Machine-learning estimates, not calculations

estimated HSE06 run on wurtzite GaN, complex of Cd on the Ga sublattice and an extra Mn atom between lattice sites at nearest-neighbour separation finished: binding energy (positive if they attract) (Cd_Ga(-1) + Mn_i(+3) → Cd_Ga–Mn_i(+2)) = 2.06 eV
ML-estimated HSE06 run on wurtzite AlN, Ca_Al-Fe_Al complex finished: binding energy evaluated at the conduction band's bottom = -0.43 eV
surrogate HSE06 run on 4H-SiC, Zn_Si-C_i pair finished: equilibrium binding energy at the conduction band's bottom = -0.12 eV
estimated HSE06 run on monoclinic ZrO2 (P21/c), complex of a Mn_i interstitial and interstitial N finished: energy gain upon Mn_i(+2) + N_i(+1) → Mn_i–N_i(+3) = 0.39 eV
ML-HSE06 run on HfO2 (P21/c), N interstitial [+3], monoclinic finished: migration energy = 1.9 eV